MgCo2Ge2 (space group Pmmn) was studied in ML-r2SCAN, where its resistivity × MFP, worst axis equals 26.5 ×10⁻¹⁶ Ω m².
ScFeSi (space group Pnma) was studied in ML-r2SCAN, where its resistivity × MFP, worst axis equals 49.1 ×10⁻¹⁶ Ω m².
Ba8Ag2Au3 (space group Cmmm) was studied in ML-r2SCAN, where its resistivity × MFP, worst axis equals 34.3 ×10⁻¹⁶ Ω m².
ZrB2C2 (space group P4/mbm) was studied in ML-r2SCAN, where its resistivity × MFP, worst axis equals 14.7 ×10⁻¹⁶ Ω m².
Y3TiFe8 (space group R3m) was studied in ML-r2SCAN, where its resistivity × MFP, worst axis equals 27.1 ×10⁻¹⁶ Ω m².
Within ML-r2SCAN, ZnCr3Rh18W2 (space group P-1) is found to have a resistivity × MFP, worst axis of 16.6 ×10⁻¹⁶ Ω m².
Y4AlZnC2 (space group P63/mmc) was studied in ML-r2SCAN, where its resistivity × MFP, worst axis equals 163 ×10⁻¹⁶ Ω m².
Within ML-r2SCAN, Ca3Y9Al10Ge2 (space group Immm) is found to have a resistivity × MFP, worst axis of 67 ×10⁻¹⁶ Ω m².
Within ML-r2SCAN, Ce4VN4 (space group I4/m) is found to have a resistivity × MFP, worst axis of 32.7 ×10⁻¹⁶ Ω m².
Within ML-r2SCAN, VCrPd6 (space group P4/mmm) is found to have a resistivity × MFP, worst axis of 18.8 ×10⁻¹⁶ Ω m².
Fe5Ta4Si14 (space group P21/c) was studied in ML-r2SCAN, where its resistivity × MFP, worst axis equals 90 ×10⁻¹⁶ Ω m².
Within ML-r2SCAN, Zr6In2Sn5Pd8 (space group R3m) is found to have a resistivity × MFP, worst axis of 113 ×10⁻¹⁶ Ω m².
CaIr2GaP (space group P4/nmm) was studied in ML-r2SCAN, where its resistivity × MFP, worst axis equals 19.3 ×10⁻¹⁶ Ω m².
Within ML-r2SCAN, Ba2CaZn12Pt6 (space group I4/mmm) is found to have a resistivity × MFP, worst axis of 31.7 ×10⁻¹⁶ Ω m².
Within ML-r2SCAN, Sc2Mg3Zn2 (space group Cmmm) is found to have a resistivity × MFP, worst axis of 21.5 ×10⁻¹⁶ Ω m².
K3Pd4 (space group P6/mmm) was studied in ML-r2SCAN, where its resistivity × MFP, worst axis equals 98 ×10⁻¹⁶ Ω m².
Within ML-r2SCAN, ScFe3Sn8Ga4 (space group P-1) is found to have a resistivity × MFP, worst axis of 46.8 ×10⁻¹⁶ Ω m².
BaThZn5Fe2P10 (space group Fmmm) was studied in ML-r2SCAN, where its resistivity × MFP, worst axis equals 196 ×10⁻¹⁶ Ω m².
CaInLa2Sn (space group Imm2) was studied in ML-r2SCAN, where its resistivity × MFP, worst axis equals 89 ×10⁻¹⁶ Ω m².
Within ML-r²SCAN+rVV10, SrY2S3 (space group Pca21) is found to have a resistivity × MFP, worst axis of 54 ×10⁻¹⁶ Ω m².
Within ML-r2SCAN, Sc2Ir5GaP2 (space group P4/mbm) is found to have a resistivity × MFP, worst axis of 58 ×10⁻¹⁶ Ω m².
Ba4Hf3MnIr4 (space group I4/mmm) was studied in ML-r²SCAN+rVV10, where its resistivity × MFP, worst axis equals 84 ×10⁻¹⁶ Ω m².
ScZrNi4Ga2 (space group Cm) was studied in ML-r2SCAN, where its resistivity × MFP, worst axis equals 19.1 ×10⁻¹⁶ Ω m².
Within ML-r2SCAN, Sc4Ga5PdRh (space group I4/mcm) is found to have a resistivity × MFP, worst axis of 32.2 ×10⁻¹⁶ Ω m².
Within ML-r2SCAN, Sr2La2CoS2 (space group P-31m) is found to have a resistivity × MFP, worst axis of 85 ×10⁻¹⁶ Ω m².
Within ML-r2SCAN, ErWAg2 (space group Pnma) is found to have a resistivity × MFP, worst axis of 43.2 ×10⁻¹⁶ Ω m².
Within ML-r2SCAN, Hf2Ca3Au2 (space group C2/m) is found to have a resistivity × MFP, worst axis of 52 ×10⁻¹⁶ Ω m².
Within ML-r2SCAN, ZrSc6Ga50Ge4 (space group Cm) is found to have a resistivity × MFP, worst axis of 25.6 ×10⁻¹⁶ Ω m².
Within ML-r2SCAN, HfPd2 (space group C2/m) is found to have a resistivity × MFP, worst axis of 20.3 ×10⁻¹⁶ Ω m².
Within ML-r2SCAN, Ti5TaNi6 (space group Cmmm) is found to have a resistivity × MFP, worst axis of 13.1 ×10⁻¹⁶ Ω m².
Zn3In9Ni8Rh4 (space group P4/mmm) was studied in ML-r2SCAN, where its resistivity × MFP, worst axis equals 18.7 ×10⁻¹⁶ Ω m².
Cu2Au3Ga4Si (space group P-4m2) was studied in ML-r2SCAN, where its resistivity × MFP, worst axis equals 23.1 ×10⁻¹⁶ Ω m².